Formula  Symmetry  Method  Shear modulus [GPa]
Mn2Co2Ir2RhSi  C2/m  ML-r2SCAN  105
Ta19AsC14Se5  P-4m2, no. 115  ML-r2SCAN  80
Bi-Pt-Sn compound BiPtSn  P-62m, no. 189  ML-PBEsol  26.5
V3GeC2  P63/mmc, no. 194  ML-r²SCAN+rVV10  120
W4TlAlC2 (tungsten thallium aluminum carbide)  P-6m2, no. 187  ML-r2SCAN  93
ZnAl2SiSb4  I-4, no. 82  ML-r²SCAN+rVV10  33.7
Cu6CoO8Cl  Fm-3m, no. 225  ML-r²SCAN+U  56
NbMo2Fe  F-43m  ML-r2SCAN  83
TaNiAl  Pnma  ML-PBEsol  96
NaSr2Fe8Sn12Rh2  Fd-3m, no. 227  ML-r2SCAN  41.3
C6H10N2Na2O10S2Zn  P21/c  ML-r²SCAN+rVV10  14.5
Cd-U-Bi compound CdUBi2  P4/nmm, no. 129  ML-r2SCAN  23.5
Zr-Mn-Ga compound ZrMnGa  Amm2, no. 38  ML-r2SCAN  79
Ca24Hf3PtO32 (calcium hafnium platinum oxide)  Pm-3m, no. 221  ML-r2SCAN  73
In4Al4SbP7  P2, no. 3  ML-r²SCAN+rVV10  39.8
MgZr4Mn4Zn3S16  P-1, no. 2  ML-r2SCAN  30.4
MgMo2N3 (magnesium molybdenum nitride)  P63/mmc, no. 194  ML-PBEsol  185
ScAlSb2S6  P2, no. 3  ML-r²SCAN+rVV10  18.0
Co3CrN4 (cobalt chromium nitride)  I-42m, no. 121  ML-r2SCAN  58
Mg3Zn6Sb4As2S24  C2, no. 5  ML-r2SCAN  18.2
Na3AlP2 (sodium aluminum phosphide)  Ibam, no. 72  ML-r2SCAN  18.0
LuIn2HO5  Pnma  ML-r²SCAN+rVV10  62
HoPd2B2C  P3m1, no. 156  ML-r2SCAN  76
Pt2AlSi (platinum aluminum silicide)  Pmn21, no. 31  ML-r2SCAN  74